Surrogate-model predictions for real and hypothetical materials.

Task: estimate the ML-r2SCAN meta-GGA result for melt-quenched amorphous HfO2-Sc2O3-Al2O3 (17 mol% Sc2O3 and 13.7 mol% Al2O3, balance HfO2) (remark: a learned potential made the glass).
Answer: zero-frequency dielectric constant 17

Task: estimate the ML-RPBE result for a tetragonal Ca5NiMoRu6(001) slab (P4/mmm, tetragonal).
Answer: energy of hydrogen adsorption with the revised Perdew–Burke–Ernzerhof (RPBE) functional -0.5 eV

Q: What does ML-r2SCAN with HSE06 band edges give for Cd vacancy in BaCdGa4O8 (P-31m) (remark: further charges may be stable)?
A: The trap level Et − Ev (-/0) is 1.1 eV.

Q: What does ML-r2SCAN meta-GGA give for K3Tb(PO4)2 (P21/m)?
A: The shear elastic modulus is 34 GPa.

Q: What does ML-r2SCAN meta-GGA give for Pt alloyed with W (T = 550 K)?
A: The GB segregation free energy is 0.0 eV.

Task: estimate the ML-r2SCAN+rVV10 result for melt-quenched amorphous Se44As35Ge16P5 (remark: a learned potential made the glass).
Answer: modulus of elasticity in tension 20 GPa

Q: What does ML-r2SCAN meta-GGA give for v(O)[0] in trigonal CsPaV2O8 (P-3m1, trigonal) (O-rich limit)?
A: The formation energy E_f is 5.1 eV.

Task: estimate the ML-HSE06 hybrid DFT result for monoclinic Ga(SO4)(OH) (C2/c, monoclinic).
Answer: estimated band gap 6.4 eV

Task: estimate the ML-r2SCAN+rVV10 result for monoclinic C12H8N6O2S (C2/c, monoclinic).
Answer: bulk modulus B0 14 GPa

Q: What does ML-r2SCAN+rVV10 with HSE06 band edges give for Se(Cd) in tetragonal CdZn3Se4 (P-4m2, tetragonal) (remark: further charges may be stable)?
A: The trap level Et − Ev (-/0) is 1.7 eV.

Q: What does ML-r2SCAN meta-GGA give for YNbO4 (P42/mcm)?
A: The estimated band gap is 3.9 eV.

Q: What does ML-HSE06 hybrid DFT give for tetragonal ZrSc2AsTe4 (I-42m, tetragonal)?
A: The ΔHf is -1.1 eV/atom.

Q: What does ML-r2SCAN meta-GGA give for monoclinic Pm2Ti2O7 (P21, monoclinic)?
A: The electron effective mass m* is 2.5 m₀.

Task: estimate the ML-r2SCAN+rVV10 result for melt-quenched amorphous Si0.38La0.32Ti0.3O0.74N0.74 (remark: a learned potential made the glass).
Answer: modulus of elasticity in tension 113 GPa

Task: estimate the ML-r2SCAN+rVV10 result for a Ru (0001) contact to 1L WSSe (S side down).
Answer: Wad (unrelaxed) 1.5 J/m^2

Task: estimate the ML-r2SCAN with hybrid band edges result for amorphous La0.8P0.2O1.7 on 4H-SiC (remark: a learned potential made the glass; this method failed a lab check).
Answer: conduction band offset (barrier for electrons) 1.1 eV

Q: What does ML-r2SCAN meta-GGA give for a dilute solid solution of rhodium in aluminum (Al)?
A: The heat of solution ΔH_sol from the pure element is -2.2 eV.

Q: What does ML-r2SCAN meta-GGA give for the (111) surface of Ba2ZnFeO6 (Fm-3m)?
A: The γ_surf is 0.8 J/m^2.

Q: What does ML-r2SCAN+rVV10 give for Ca3BiN (100) with a SrF2 (111) overlayer (remark: this method failed a lab check)?
A: The W_sep is 0.7 J/m^2.

Q: What does ML-r2SCAN meta-GGA give for crystalline Pd3V deposited on a-HfO2, with 7 O/nm² at the interface (remark: a learned potential made the glass; this method failed a lab check)?
A: The effective work function of the metal on the dielectric is 5.5 eV.

Q: What does ML-HSE06 hybrid DFT give for trigonal BaKMoF6 (P-3, trigonal)?
A: The estimated band gap is 4.3 eV.

Q: What does ML-HSE06 hybrid DFT give for N(H) in monoclinic C4H8Br2N4 (P21/c, monoclinic) (remark: further charges may be stable)?
A: The trap level Et − Ev (0/+) is 0.7 eV.

Q: What does ML-r2SCAN meta-GGA give for a-SiO2/a-HfO2 (oxide layer: 75% Mo + 25% Be) (remark: a learned potential made the glass; this method failed a lab check; the HfO2 is largely crystalline)?
A: The ΔVT is -0.12 V.

Q: What does an ML model of a learned potential give for melt-quenched amorphous Ge0.91Sr0.09O1.23N0.45?
A: The mass density is 3.9 g/cm3.

Q: What does ML-r2SCAN+rVV10 give for monoclinic RuB2S4 (Pc, monoclinic)?
A: The ΔHf is -0.5 eV/atom.

Task: estimate the ML model of a dielectric-dependent hybrid + spin-orbit coupling result for the junction between LaAl0.25Lu0.75O3 and KTaO3 on SrTiO3(001) (remark: this method failed a lab check).
Answer: conduction band offset ΔEc (positive if lower in LaAl0.25Lu0.75O3) -3.2 eV

Task: estimate the ML-HSE06 + spin-orbit coupling result for the junction between GaAs0.5625Sb0.4375 and Al0.3125Ga0.6875P on GaAs(001) (remark: this method failed a lab check).
Answer: valence band offset ΔEv (positive if lower in Al0.3125Ga0.6875P) 1.1 eV

Task: estimate the ML-r2SCAN+rVV10 with HSE06 band edges result for a Rh (100) contact to 1L BiOBr (remark: this method failed a lab check).
Answer: Schottky barrier to the conduction band -0.4 eV

Task: estimate the ML-HSE06 hybrid DFT result for NbHBr6 (P-1).
Answer: ε_inf 4.5

Task: estimate the ML-r2SCAN+rVV10 result for a triclinic Cd5Te3S2(1-32) slab (P1, triclinic).
Answer: ionization potential (IP) 5.8 eV

Q: What does ML-r2SCAN+U+rVV10 give for the (100) surface of orthorhombic NH4MoO3(IO3) (Pna21, orthorhombic)?
A: The ionization potential (IP) is 7.3 eV.

Q: What does ML-r2SCAN meta-GGA give for largely disordered LuCa deposited on a-HfO2 (remark: a learned potential made the glass; this method failed a lab check)?
A: The effective work function of the metal on the dielectric is 3.3 eV.